Surrogate-model predictions

crystal & system & theory & remark & transition level above valence band (+2/+1) [eV] \\
\hline
4H-carborundum & vanadium interstitial defect adjacent to S substituting for C & ML-estimated hybrid DFT (HSE06) & shallow levels aren't counted & 1.57 \\